Estimates for ideal, clean interfaces

* sodium(100) [Im-3m]/VTc(110) [Pm-3m] interface: surrogate r2SCAN+rVV10 ideal work of separation (W_sep) 1.3 J m-2